Output of a DFT surrogate for real and hypothetical materials (not calculations)

Within ML-r²SCAN+rVV10, a two-layer TaFeSe3 slab (remark: this method failed a lab check) is found to have a reversible work of separation per unit interface area of 0.314 J/m^2. a two-layer FeNH3F3 slab was studied in ML-r²SCAN+rVV10 (remark: this method failed a lab check), where its reversible work of separation per unit interface area equals 0.596 J/m^2.